ML-r2SCAN+rVV10 gives the (0001) surface of BiAuTe (space group R-3m) a vacuum work function of 4.7 eV.

ML-r2SCAN+rVV10 predicts that cubic KCl(100) deposited on orthorhombic Sr2Sn(100) (remark: this method failed a lab check) has a work of separation W_sep of 0.4 J/m^2.

ML-r2SCAN+rVV10 gives Cs6BiSbBr12 (space group P1, triclinic) an effective mass of a hole (m*_h) of 9 mₑ.

ML-r2SCAN+rVV10 with HSE06 band edges gives Ni(001) in contact with SnO2(110) (rutile structure) an n-type SBH of -0.1 eV.